Estimated by a model fitted to DFT

P63/mmc Cr2AlC(10-10) on Pa-3 ZnSe2(110) by ML-estimated r2SCAN+rVV10 (remark: this method failed a lab check: work of separation) -> work of separation 1.55 J/m²
Fm-3m Co(111) on Fm-3m ZrC(100) by ML-estimated r2SCAN+rVV10 -> work of separation 2.89 J/m²